Machine-learning estimates, not calculations

Formula; Functional; Remark; Work of separation [J/m²]
Ca(111) coating on SrMoO₄(001) (scheelite structure); surrogate r2SCAN+rVV10; this method failed a lab check: a work of adhesion's change between two substrates; 1.3
MoTe₂(0001) [P6₃/mmc] on MgO₂H₂(0001) [P-3m1]; surrogate r2SCAN+rVV10; -; 0.2
Ta₂GaC(0001) [P6₃/mmc] on Ti₃O(0001) [P-31c]; surrogate r2SCAN+rVV10; -; 5.4
HoHg(110) [Pm-3m] on Si₂N₂O(110) [Cmc2₁]; surrogate r2SCAN+rVV10; this method failed a lab check: work of separation; 2.5
Pnma CaZrO3(001) on I-42d AgInS2(110); surrogate r2SCAN+rVV10; -; 1.2
I41/amd YPO4(100) on F-43m BeS(111)A; surrogate r2SCAN+rVV10; -; 1.2
LaRh₂(100) [Fd-3m] on ZrO₂(100) [P4₂/nmc]; surrogate r2SCAN+rVV10; this method failed a lab check: work of separation; 1.9
MgV₂O₆(001) [C2/m] on BiNbO₄(110) [Pnna]; surrogate r2SCAN+rVV10; -; 1.3
Pbam Ru5Si3(100) on Amm2 BaTiO3(100); surrogate r2SCAN+rVV10; this method failed a lab check: work of separation; 2
Cr(110) on Ta2O5(110) (B-type pentoxide structure); surrogate r2SCAN+rVV10; this method failed a lab check: a work of adhesion's change between two substrates; 1.6
Ca(111) coating on Ni₂B(112) (CuAl2 structure); surrogate r2SCAN+rVV10; this method has passed no lab check, and failed one on pairs that react; 3.1
Sr(10-10) [P6₃/mmc] on MoSe₂(0001) [P6₃/mmc]; surrogate r2SCAN+rVV10; this method failed a lab check: work of separation; 1